Machine-learning estimates, not calculations

According to surrogate r2SCAN+rVV10, B20 PdGa (110)/tetragonal ZnSnAs<sub>2</sub> (110) (remark: this method failed a lab check: work of separation) has a W<sub>sep</sub> of 1.66 J m⁻². At the surrogate r2SCAN+rVV10 level, tetragonal AgGaS<sub>2</sub> (101)/tetragonal K<sub>2</sub>MgH<sub>4</sub> (001) shows a W<sub>sep</sub> of 0.53 J m⁻². At the surrogate r2SCAN+rVV10 level, Ba (110) bonded to Zr-terminated CaZrO<sub>3</sub> (010) (remark: this method failed a lab check: a work of adhesion's change between two substrates) shows a W<sub>sep</sub> of 1.15 J m⁻². According to surrogate r2SCAN+rVV10, tetragonal Pd<sub>4</sub>Se (100)/double perovskite Ca<sub>3</sub>WO<sub>6</sub> (10-1) (remark: this method failed a lab check: work of separation) has a W<sub>sep</sub> of 1.3 J m⁻².